Estimates for ideal, clean interfaces

WN(10-10) deposited on HfB2(11-20) by ML-estimated r2SCAN+rVV10 => work per unit area to separate the interface into two free surfaces 2.35 J/m^2
HfGe2(010) deposited on Sr2Nb2O7(010) by ML-estimated r2SCAN+rVV10 (remark: this method failed a lab check: work of separation) => work per unit area to separate the interface into two free surfaces 1.93 J/m^2